Formula; Space group; System; Theory; Surface energy [J/m²]
Na2Sc2PaS6; C2/m; (001) surface; ML-r²SCAN+rVV10; 0.53
Ti5C3O2(101) slab; C2/m; -; ML-r²SCAN; 1.63
Y16P9AuS12(110) slab; Ima2; -; ML-r²SCAN; 0.77
Ta2NbMo; Fm-3m; (111) surface; ML-r²SCAN; 2.93
CaBaCo4; Imm2; (010) surface; ML-r²SCAN; 0.58
Ag3Au3Ta2Te8(11-23) slab; R3m; -; ML-r²SCAN+rVV10; 0.53
Y4PtS3(112) slab; Cmmm; -; ML-r²SCAN; 0.81
CdZnS4(100) slab; P21/c; -; ML-r²SCAN+rVV10; 0.47
P2N3(101) slab; P21/m; -; ML-r²SCAN; 0.70
LaZr12Sc3Cu8(10-11) slab; P-3m1; -; ML-r²SCAN; 1.63
CaAuAlO4(010) slab; P21/c; -; ML-r²SCAN+rVV10; 1.17
LiBaPt(110) slab; P4/nmm; -; ML-r²SCAN+rVV10; 0.61